| compound | functional | remark | result |
|---|---|---|---|
| crystalline W3Pt on amorphous SiO2 | ML-r2SCAN | a learned potential made the glass | work of separation with slabs frozen at the interface geometry 1.65 J m-2 |
| Ni (001) coating on LiTaO3 (10−10) | ML-r2SCAN+rVV10 with HSE06 band edges | - | Schottky barrier height for electrons 1.47 eV |